Calculated results with some random noise added

## α-Al2O3, single La atom replacing Al in the first coordination shell of Mg substituting for Al
approximate HSE06 results
transition level above valence band (0/-1): 1.5 eV

## monoclinic ZrO2 in P21/c, O atom at an interstitial site
approximate HSE06 results
0/-2 ionization level above the VBM: 2.48 eV

## beta-Si3N4 in P63/m, complex of a vacancy on the Si site and an O interstitial
approximate HSE06 results
remark: v_Si–O_i(-4) may not be converged; v_Si–O_i can rearrange into a lower defect
E(-3/-4) − E_VBM: 3 eV

## monoclinic HfO2 in P21/c, empty O lattice site as a nearest neighbour of the Ca_Hf substitutional defect
approximate HSE06 results
remark: the host may rearrange around Ca_Hf–v_O(+2); a lower state of Ca_Hf–v_O(+2) may be missing
thermodynamic charge transition level (+2/0) from the valence band: 0.59 eV

## HfZrO4 in Pc, nearest-neighbour pair of the Al_Zr substitutional defect and an empty O lattice site, an ordered alloy
approximate HSE06 results
transition level for 0/-1 relative to the VBM: 4.1 eV

## wurtzite GaN, carbon replacing a nitrogen atom paired with a Sn_Ga substitution
approximate HSE06 results
ε(+1/0) referenced to the valence band edge: -0.22 eV